Machine-learning estimates, not calculations

crystal & case & functional & remark & (0/-1) thermodynamic transition level above the valence band edge [eV] \\
\hline
AlN (aluminium nitride) & substitutional Nb impurity at the Al site neighboring a substitutional Mn impurity at the Al site & estimated DFT-HSE06 & shallow levels aren't counted & 4.44 \\